# Surrogate-model predictions (not simulated directly)

| crystal | symmetry | theory | Fröhlich coupling constant α for holes |
|---|---|---|---|
| YGaSb2 | P-4m2 | ML-r2SCAN+rVV10 and r2SCAN | 0.38 |
| Ba2SiTe2S2 | P21/m | ML-r2SCAN+rVV10 and r2SCAN | 1.93 |